# Properties predicted by machine learning for known or invented materials (not first-principles results)

With an ML model of a dielectric-dependent hybrid + SOC, we obtain for NaTaO3/SrGeO3 on KTaO3(001) (remark: this method failed a lab check) a valence band lineup (NaTaO3 measured from SrGeO3) of -0.4 eV.
With ML-r²SCAN, we obtain for a neutral vacant yttrium site in Y4N2Te3 (Pnma) (in the yttrium-rich limit) a ΔE_f of 6.6 eV.
Calculations on GaAs0.5625Sb0.4375/AlAs0.75Sb0.25 on Ge(001) with ML-HSE06 + SOC (remark: this method failed a lab check) yield a conduction band lineup (AlAs0.75Sb0.25 measured from GaAs0.5625Sb0.4375) of -0.1 eV.
With ML-r²SCAN, we obtain for a pair of Cu_Al and Al_Cu antisite defects in AlCu (Pm-3m) (charge: 0) a formation energy of a pair of neighbouring anti-site defects of 0.7 eV.
With ML-r2SCAN+rVV10, we obtain for the (010) surface of OsOBrCl (Imm2) a specific surface energy of 0.3 J m-2.
With ML-r²SCAN, we obtain for AuPb3 on c-BN(001) a specific interfacial energy of 4.9 J m-2.
With ML-r²SCAN, we obtain for the (110) surface of Ag3TaTe4 (P-43m) a specific surface energy of 0.4 J m-2.
Calculations on the (0001) surface of WVCrO6 (P-31c) with ML-r2SCAN+U yield a specific surface energy of 1.2 J m-2.
With ML-r²SCAN, we obtain for an isolated W impurity in Ti (Fm-3m) a solution energy relative to the elemental solute of 0.6 eV.
With ML-r²SCAN, we obtain for a-Sb26Se21S53 (remark: a learned potential made the glass) a static dielectric constant of 16.
With ML-r2SCAN+D4, we obtain for NaSi2 (P4132) a K_0 of 52 GPa.
Calculations on ReLiO4 (I41/a) with ML-HSE yield an ion-clamped dielectric constant of 3.1.
Calculations on hexagonal Ni3N(11-21) on cubic BeSe(110) with ML-r2SCAN+rVV10 with HSE06 band edges (remark: this method failed a lab check) yield an n-type Schottky barrier height of 1.6 eV.
With ML-r²SCAN, we obtain for BiBe2Sr2AsH2 (P-3m1) a hole effective mass m_p* of 0.3 m₀.
With ML-r2SCAN+U, we obtain for TaBiNa4O6 (C2) a m_e* of 1.6 m₀.
With an ML model of a dielectric-dependent hybrid + SOC, we obtain for β-Ga2O3/β-Al1.5Ga0.5O3 on β-Lu2O3(001) (remark: this method failed a lab check) a valence band lineup (β-Ga2O3 measured from β-Al1.5Ga0.5O3) of 0.3 eV.